Estimates for ideal, clean interfaces

crystal, functional, remark, work of separation [J/m²]
D019 Ti3Al(10-10)/hexagonal close-packed Lu(0001), ML-r²SCAN+rVV10, -, 3.2
body-centered cubic Ta(100)/CsCl-type TbMg(111), ML-r²SCAN+rVV10, -, 2.6
C2/m NbTe2(20-1) on P21/c MoO2(010), ML-r²SCAN+rVV10, -, 0.3
tetragonal CrO2(101)/α-Tl(0001), ML-r²SCAN+rVV10, -, 1.1
orthorhombic Ta5B6(111)/orthorhombic PtGe2(110), ML-r²SCAN+rVV10, -, 2.8
tetragonal MnIr(101)/orthorhombic YAlO3(110), ML-r²SCAN+rVV10, this method failed a lab check: work of separation, 1.8
hexagonal Cr2AlC(0001)/monoclinic Mg3P2O8(011), ML-r²SCAN+rVV10, this method failed a lab check: work of separation, 0.8
interface between Au(111) and B-terminated MoB2(0001) (rhombohedral MoB2 structure), ML-r²SCAN+rVV10, "this method has passed no lab check, and failed one on pairs that react", 2.4
tetragonal Nb5Ge3(110)/rutile-type RuO2(100), ML-r²SCAN+rVV10, -, 5.1
CsCl-type HoMg(100)/B1 MgO(100), ML-r²SCAN+rVV10, this method failed a lab check: work of separation, 0.9
orthorhombic Cu2SnTe3(010)/orthorhombic Au2O3(010), ML-r²SCAN+rVV10, this method failed a lab check: work of separation, 1.3
orthorhombic YBO3(100)/cubic antiperovskite Na3OCl(110), ML-r²SCAN+rVV10, -, 1.8
P4/mmm BaNb4O6(001) on Fm-3m Li3Sb(100), ML-r²SCAN+rVV10, this method failed a lab check: work of separation, 1.4
tetragonal ZnGeAs2(110)/tetragonal HgCdTe2(100) [zincblende (110)], ML-r²SCAN+rVV10, -, 0.6
interface between CoAl(110) and SnO2(101) (rutile structure), ML-r²SCAN+rVV10, this method failed a lab check: a work of adhesion's change between two substrates, 2.7
cubic Rb2S(111)/monoclinic Ta2O5(100), ML-r²SCAN+rVV10, -, 0.3
I4/m Zr5Te4(110) on I-42d AgGaS2(110), ML-r²SCAN+rVV10, this method failed a lab check: work of separation, 0.7
hexagonal MoN(10-10)/tetragonal TiAl(001), ML-r²SCAN+rVV10, -, 5.5
interface between Pb(111) and Ta2O5(110) (B-type pentoxide structure), ML-r²SCAN+rVV10, this method failed a lab check: a work of adhesion's change between two substrates, 0.6
trigonal SiO2(10-11)/orthorhombic Sn2S3(001), ML-r²SCAN+rVV10, -, 1.3
hexagonal WC(11-20)/tetragonal MoO2(101), ML-r²SCAN+rVV10, -, 4
Fm-3m Co2FeAl(111) on R-3m Bi2Se3(0001), ML-r²SCAN+rVV10, this method failed a lab check: work of separation, 1.7
R-3m CuRhO2(01-12) on P4/nmm LaOBr(001), ML-r²SCAN+rVV10, -, 0.6
full-Heusler Co2MnGe(110)/trigonal BaMg2As2(0001), ML-r²SCAN+rVV10, this method failed a lab check: work of separation, 1.6